Output of a DFT surrogate for known or invented materials (not calculations).

Calculations on NbTaBa$_{4}$O$_{9}$ (C2/c) with ML-r2SCAN yield a high-frequency dielectric constant ε$_{∞}$ of 4.3. With ML-HSE06, we obtain for ThLiKBr$_{6}$ (P$\bar{6}$) a predicted band gap E$_{g}$ of 4.8 eV. With ML-r2SCAN+rVV10, we obtain for aluminum fluoride (0001) [R$\bar{3}$c] on niobium-germanium(110) [Pm$\bar{3}$n] (remark: this method failed a lab check) a work of separation W$_{sep}$ of 1.8 J/m². With ML-r2SCAN+rVV10, we obtain for zirconium monosulfide (001) [P4/nmm] on copper gallium diselenide (101) [I$\bar{4}$2d], fit 2 (remark: this method failed a lab check) a work of separation W$_{sep}$ of 0.6 J/m². Calculations on Ga$_{4}$AuPd$_{3}$Ba$_{2}$ (P$\bar{4}$m2) with ML-r2SCAN yield a formation energy from the elements of -0.7 eV atom⁻¹. With ML-r2SCAN, we obtain for a neutral vacant niobium site in K$_{3}$LuNb$_{2}$O$_{8}$ (P$\bar{3}$) (Nb-rich regime) a formation energy of 13.5 eV. With ML-r2SCAN with HSE06 band edges, we obtain for Zn on Se's site in ZnCd3Se4 (P-43m) (remark: further charges may be stable) a transition level ε(0/+) measured from the VBM of 1.4 eV. Calculations on N$_{i}$ diffusion in Sn$_{2}$ThN (Cmcm) (path: the easiest) with ML-r2SCAN on a learned potential's paths yield a migration barrier E$_{m}$ of 0.7 eV. With ML-HSE06, we obtain for amorphous Sr50Mg33Si17 oxide (remark: a learned potential made the glass) a predicted E$_{g}$ (with band tails) of 4.5 eV. With ML-r2SCAN, we obtain for Pd$_{4}$Co$_{13}$ZnSr$_{2}$ (Cmc2$_{1}$) a formation energy from the elements of 0.0 eV atom⁻¹. With ML-r2SCAN, we obtain for the (130) face of Ti$_{2}$AlO$_{4}$N (Cmcm) a specific surface energy of 1.2 J/m². With ML-r2SCAN with HSE06's shift, we obtain for amorphous Ba45Ni28Al27 oxide (remark: a learned potential made the glass; this method failed a lab check) a predicted E$_{Tauc}$ of 4.1 eV. Calculations on Ta5B6 on Ga2AsP(110) with ML-r2SCAN yield a γ$_{int}$ of 1.6 J/m². With ML-r2SCAN, we obtain for the (11$\bar{2}$0) face of Cu$_{4}$Al$_{4}$MgAc (R3m) a specific surface energy of 1.2 J/m². With an ML model of the study of adsorption in HSE06+D4 (starting from r2SCAN's structures), we obtain for the (101) face of HfYLiB$_{6}$N$_{6}$ (P4mm) a ΔE$_{ads}$ of H (HSE06-D4) of -1.0 eV. With an ML model of the study of a defect (r2SCAN+rVV10, against HSE06's band edges), we obtain for hydrogen in an interstitial position in manganese telluride (P6$_{3}$/mmc) (remark: further charges may be stable) a defect formation energy E$_{f}$ (E$_{F}$ at midgap, most favorable chemical potentials) of 1.7 eV.